Surrogate-model predictions

{"compound": "NiAl (110) in contact with RhSi (110)", "method": "surrogate r2SCAN+rVV10", "remark": "this method has passed no lab check, and failed one on pairs that react", "W_sep [J/m^2]": 2.82}
{"compound": "ZrB12 (111) on a rhombohedral Ga2O3 (0001) substrate", "method": "surrogate r2SCAN+rVV10", "remark": "this method failed a lab check: work of separation", "W_sep [J/m^2]": 1.92}
{"compound": "Fm-3m BaF2(111) on P-3m1 MgI2(0001)", "method": "surrogate r2SCAN+rVV10", "W_sep [J/m^2]": 0.25}
{"compound": "Ba(110) on Ti-ended Ti2GaC(0001) (211 MAX structure)", "method": "surrogate r2SCAN+rVV10", "remark": "this method has passed no lab check, and failed one on pairs that react", "W_sep [J/m^2]": 1.78}
{"compound": "Nb3Ge (111) on a WS2 (0001) substrate", "method": "surrogate r2SCAN+rVV10", "remark": "this method failed a lab check: work of separation", "W_sep [J/m^2]": 1.17}
{"compound": "Al(111) on SiO2(110) (rutile structure)", "method": "surrogate r2SCAN+rVV10", "remark": "this method failed a lab check: a work of adhesion's change between two substrates", "W_sep [J/m^2]": 0.82}
{"compound": "AuSn (10-11) on a KO (010) substrate", "method": "surrogate r2SCAN+rVV10", "remark": "this method failed a lab check: work of separation", "W_sep [J/m^2]": 0.62}
{"compound": "Fm-3m Au(111) on Pmmn CuTe(001)", "method": "surrogate r2SCAN+rVV10", "W_sep [J/m^2]": 0.7}
{"compound": "Mg (0001) in contact with HfSi (210)", "method": "surrogate r2SCAN+rVV10", "remark": "this method has passed no lab check, and failed one on pairs that react", "W_sep [J/m^2]": 1.98}
{"compound": "V (100) on a PdAs2 (100) substrate", "method": "surrogate r2SCAN+rVV10", "W_sep [J/m^2]": 3.98}
{"compound": "CuS (0001) on a TaB (010) substrate", "method": "surrogate r2SCAN+rVV10", "W_sep [J/m^2]": 3.98}
{"compound": "P63/mmc Ti(10-10) on Fm-3m Cu(100)", "method": "surrogate r2SCAN+rVV10", "W_sep [J/m^2]": 4.06}